# A fitted model's guesses for possibly hypothetical materials

Calculations on GaMnCrO4 (P4_122) with ML-r2SCAN+U yield an estimated gap slope with log volume of -0.38 eV.
Calculations on SrHoAgSeS2 (Cmcm) with ML-DFT (r2SCAN) (remark: 4f levels left out) yield an estimated gap slope with log volume of 0.33 eV.